Neither calculated nor measured, every value below is a machine-learned model's estimate of what the named method would find. Some random noise has been added.

What does ML-predicted HSE06 give for the pair binding energy (energy of the isolated neutral defects minus that of the neutral pair) of the nearest-neighbour configuration of an extra Sc atom between lattice sites and Sc substituting for Ge in SiGe? 1.9 eV.
[ML-predicted HSE06] The pairwise binding energy for a pair of adjacent defects in SiGe, ordered as zinc blende (the real alloy is random) comprising substitutional Sr on the Si site and an interstitial Li atom (remark: all defects neutral) is 1.8 eV.
Note that the ML-predicted HSE06 neutral-pair binding energy (positive when the pair is more stable than its separate neutral parts) for the F_i defect and Ru at a site normally held by Si on neighbouring sites in SiGe is 1.22 eV.
ML-predicted HSE06 capture energy (drop in energy on adding one neutral interstitial to the neutral cluster) for the Cl_i defect added to a dopant-vacancy complex of composition InV in silicon: about 3.3 eV.
